## rhombohedral ZrTi4InGaC3 [R3m, No. 160]
ML-r²SCAN results
shear modulus: 116 GPa